HfAgGa [P-6m2]
functional: ML-r2SCAN
sunlight absorbed by an opaque piece: 47 %

La3Ir8W4 [Imma]
functional: ML-r2SCAN
sunlight absorbed by an opaque piece: 40 %

tetragonal V24Zn4Si3Mo15 [#115]
functional: ML-r2SCAN
sunlight absorbed by an opaque piece: 36 %

tetragonal Sr2Cu4Ga3Sb [#115]
functional: ML-r2SCAN
sunlight absorbed by an opaque piece: 34 %